Surrogate-model predictions for known or invented materials.

With ML-DFT (r2SCAN), we obtain for MgPdRuNi [F-43m] a stiffness coefficient c44 of 99 GPa. Calculations on SrRh2Sb2 [P21/m] with ML-DFT (r2SCAN) yield an imaginary part of the dielectric constant due to interband transitions at 2 eV of 10.